Learned estimates of DFT results (not calculations)

Compound, Space group, Case, Functional, Remark, Result
P-62m SrAs(10-10) on Pmn21 Cu2ZnSiS4(010), -, -, ML-r2SCAN+rVV10, this method failed a lab check, separation work 0.87 J/m²
Ba2ZnSb2(110) on a K2PtS2(011) substrate, -, -, ML-r2SCAN+rVV10 with HSE06 band edges, -, valence band step from the substrate to the film 1.67 eV
"amorphous Nb–Se–S (12 at.% Nb, 42 at.% Se and 46 at.% S)", -, -, ML-r2SCAN+rVV10, a learned potential made the glass, ΔE_form -0.15 eV per atom
Ba7Sc7TiSb, Fmmm, -, ML-r2SCAN, -, ħω_p 1.33 eV
ML Bi2Se3 supported on AuAl2(111), -, -, ML-r2SCAN+rVV10, -, work of adhesion W_adh for rigid separation 0.94 J/m²
ZrO2, "Pbca, #61", Nb dopant on a Zr site, ML-r2SCAN with HSE06 band edges, further charges may be stable, charge-state transition level (+1/0) referenced to the VBM 3.86 eV
SrSn2As2(0001) covered by ZrRu(110), -, -, ML-r2SCAN+rVV10, this method failed a lab check, separation work 1.68 J/m²
Mg2Fe3HgSb3O15, "P21/c, #14", -, ML-r2SCAN+U, -, CBM effective mass 0.86 mₑ
RbNbO3, "P42/m, #84", at 300 K, ML-r2SCAN, -, κ_lat without phonon-isotope scattering 1.31 W/(m K)
Au2PdIn, "F-43m, #216", -, ML-r2SCAN, -, ħω_p 8.41 eV
V3SiN, P-3m1, -, ML-r2SCAN, -, ħω_p 3.64 eV
(0001) LaIr2Sn2 surface, "P-31m, #162", -, an ML model of the study of adsorption in HSE06 (starting from r2SCAN's structures), -, hydrogen adsorption energy calculated with the HSE06 hybrid functional -0.63 eV
Ca4SiAs4, "P-421c, #114", -, ML-r2SCANh, -, estimated band gap 1.45 eV
Nb2NiS6, "P-3m1, #164", -, ML-r2SCAN+rVV10, -, modulus of rigidity 29.4 GPa
Fm-3m BaS(100) on Pna21 MgGeN2(100), -, -, ML-r2SCAN+rVV10 with HSE06 band edges, -, valence band step from the substrate to the film 0.09 eV
"Bi2SiO5(110) on a GaAs(111)A substrate, fit 3", -, -, ML-r2SCAN+rVV10 with HSE06 band edges, -, valence band step from the substrate to the film -2.73 eV